Approximate values: calculated results with some random noise added.

Evaluating the migration barrier (within the (0 0 1) plane) for interstitial Ge (Ge_i) diffusion in wurtzite aluminum nitride (neutral) with approximate r²SCAN gives about 1.11 eV.
Within approximate HSE, the migration barrier (within the (0 0 1) plane) for interstitial B (B_i) diffusion in tetragonal tin monoxide (+1 charge state) (remark: r2SCAN's barrier changed by +0.57 eV from the smaller supercell to the larger, so it may not be converged in the cell's size) comes to about 1.3 eV.
The migration barrier (along [0 0 1]) that approximate r²SCAN assigns to interstitial Cl (Cl_i) diffusion in zircon-type hafnium silicate (+1 charge state) (remark: The lowest form's or the saddle's largest moves, in the smaller cell and then in HSE06, add up to over 0.8 Å, so HSE06's value is less sure) is about 0.46 eV.
Approximate r²SCAN migration barrier (along [0 0 1]) for interstitial Pt (Pt_i) diffusion in β-silicon nitride (neutral): 0.12 eV.
We report the approximate HSE migration barrier (along [0 0 1]) for interstitial Pd (Pd_i) diffusion in rutile titanium dioxide (+2 charge state) as 0.95 eV.
Approximate HSE | interstitial Li (Li_i) diffusion in cuprite cuprous oxide (+1 charge state) | migration barrier (in all three dimensions) | about 0.33 eV
Within the approximate r²SCAN approximation, the migration barrier (in all three dimensions) for vacancy-mediated In diffusion on the Ir sublattice in fcc iridium takes the value 2.9 eV.
Using approximate HSE, we find that the migration barrier (along [0 0 1]) for interstitial Cu (Cu_i) diffusion in rutile tin dioxide (+1 charge state) is about 0.09 eV.
If you need the migration barrier (within the (1 0 0) plane) for Cl migration by the vacancy mechanism in ZrO2 (P21/c, monoclinic, on O's site, paired with a vacancy of O, charge +3), approximate r²SCAN gives 1.8 eV.
Note on interstitial Zn (Zn_i) diffusion in orthorhombic disilicon dinitride oxide (neutral): migration barrier (along [0 0 1]) with approximate r²SCAN is about 0.5 eV.
At the approximate r²SCAN level, the migration barrier (along [0 1 0]) for vacancy-mediated N diffusion on the O sublattice in θ-alumina (-1 charge state) (remark: At the highest saddle the closed shell isn't the lowest electronic state) is about 4.14 eV.
The approximate HSE functional places the migration barrier (in all three dimensions) for interstitial N (N_i) diffusion in zincblende zinc telluride (neutral, unpaired electrons: 1) (remark: The search reached its limit of time before it had tried every likely hop, so a lower path is likelier than usual) at about 1.05 eV.
Approximate r²SCAN puts the migration barrier (in all three dimensions) for vacancy-mediated F diffusion on the O sublattice in bixbyite indium oxide (+1 charge state) (remark: r2SCAN's barrier changed by -0.48 eV from the smaller supercell to the larger, so it may not be converged in the cell's size; The final single points moved r2SCAN's barrier by +0.17 eV, so it depends on the k-points, or on which electronic state a run finds; At the lowest form or the saddle a carrier is only weakly bound, and spreads over much of the supercell) at 1.2 eV.
